formula  symmetry  case  theory  E_vac − E_VBM [eV]
sodium molybdenum selenide (Na₄MoSe₅)  P1  (001) face, from the bulk band edges  ML-HSE06  4.89